Estimates, from a fitted model

# ML-estimated energy gap [eV]; ML-estimated melting temperature [K]; ML-estimated formation enthalpy [eV/atom]
Nd2Hf2O6.85Cd0.15 is 5.04, 2506, -3.79
NbH8Na6I3 is 2.66, 757, -0.62
monoclinic Sn2Cu3KO6 [C2/c] is 2.12, 1386, -1.39
FeGa2.4Al0.6 is 0.34, 1056, -0.23
HgI0.9F0.1 is 2.10, 511, -0.36
Rb3In2Se6 is 2.21, 913, -0.99
Sc0.8Mg0.2NbO4 is 4.44, 1966, -3.30
Ba12Sc3AgW3O25 is 3.01, 1865, -3.06
Ba2ScTaH2O7 is 4.46, 1639, -2.95
AuLiSe is 1.45, 1061, -0.64
Zr0.96H0.04O2 is 5.31, 2632, -3.77
Ga2CsS4 is 3.59, 1139, -1.13
Sr0.6S0.4 is 1.05, 1757, -1.85
OsSbS0.99Rh0.01 is 1.05, 1672, -0.34
orthorhombic Sr3Ho2As4S16 [Pbcn] is 2.27, 1075, -1.11
LiZn2Ga0.92Fe0.08O4 is 3.69, 1777, -2.04